rhombohedral CaCN2 [R-3m, No. 166], oxygen-on-nitrogen substitution
functional: ML-HSE
remark: further charges may be stable
transition level above valence band (+1/0): 3.12 eV

CuCdAlTe3 [Cm], Mg on Cu's site
functional: ML-r²SCAN+rVV10 with HSE06 band edges
remark: further charges may be stable
transition level above valence band (+1/0): 1.49 eV

ZnGa2Te4 [I-4], In on Zn's site
functional: ML-HSE
remark: further charges may be stable
transition level above valence band (+1/0): 1.69 eV

monoclinic CuVO4 [C2/m, No. 12], vanadium on the copper site
functional: ML-r²SCAN+rVV10 with HSE06 band edges
remark: further charges may be stable
transition level above valence band (+1/0): 1.69 eV